Approximate values from a learned model (not first-principles results):

compound, space group, system, functional, remark, result
"amorphous SiO2–Al2O3–Y2O3–Ta2O5 (60.1 mol% SiO2, 17.5 mol% Al2O3, 12.6 mol% Y2O3, 9.8 mol% Ta2O5)", -, -, ML-r2SCAN, a learned potential made the glass, formation energy -3.1 eV/atom
Zr, #194, dilute Cu dopant, ML-r2SCAN, -, solution energy referenced to the solute's elemental chemical potential 0.6 eV
TaSn3Ge3O14, #19, -, ML-HSE06, -, predicted band gap Eg 0.4 eV
Pm-3m NbO(110) on P-421m BaTe3(001), -, -, ML-r2SCAN+rVV10, this method failed a lab check, W_sep 1.7 J m-2